{"formula": "CoRhSi2", "sg": "#71", "xc": "ML-DFT-r2SCAN", "shear modulus [GPa]": 102}
{"formula": "Sr18Fe2BRh9Au9", "sg": "#150", "xc": "ML-DFT-r2SCAN", "shear modulus [GPa]": 20}
{"formula": "Cu(111) in contact with ZrO2(111) (baddeleyite structure)", "xc": "ML-r2SCAN+rVV10", "remark": "this method failed a lab check", "reversible work per unit area to separate the interface into two free surfaces [J m-2]": 1.0}
{"formula": "Si4H2C4O", "sg": "Cmc21", "xc": "ML-r2SCAN+D4", "K_0 [GPa]": 62}
{"formula": "monolayer BiOCl on Cu(110)", "xc": "ML-r2SCAN+rVV10 with HSE06 band edges", "remark": "this method failed a lab check", "Schottky barrier to the conduction band [eV]": -0.4}
{"formula": "Zr3B2N2", "sg": "#166", "xc": "ML-DFT-r2SCAN", "plasma energy ħω_p [eV]": 4.7}
{"formula": "Mg3Cd/HfO2", "xc": "ML-DFT-r2SCAN", "remark": "a learned potential made the glass", "unrelaxed work of separation [J m-2]": 1.9}
{"formula": "ordered Gd4Hf1.5Zr1.5O12", "sg": "#14", "xc": "ML-DFT-r2SCAN", "heat of formation [eV/atom]": -3.8}